Machine-learning estimates, not calculations

niobium-germanium(100) on a dicobalt silicide (100) substrate by ML-predicted r²SCAN+rVV10 → work of separation (WoS) 5.5 J/m^2